# Values estimated by a neural network (not simulated directly)

compound  space group  theory  widest phonon gap [cm-1]
Ba2SrCaSb2S  Immm  ML-r2SCAN+rVV10  53